At the ML-r2SCAN+rVV10 level, melt-quenched amorphous Hf$_{17.3}$Te$_{16}$O$_{66.7}$ (remark: a learned potential made the glass) shows a Young's modulus of elasticity of 75 GPa.
According to ML-DFT-r2SCAN, CeTi$_4$N$_6$ (space group No. 63) has a shear modulus G of 153 GPa.
According to ML-DFT-r2SCAN, the (0001) surface of Hf7MgFe26C2 (space group P-3m1) has a surface energy of 2.23 J/m^2.
According to ML-DFT-r2SCAN, the SrBe$_4$SnO$_7$ (100) surface (space group No. 216) has a surface energy of 1.49 J/m^2.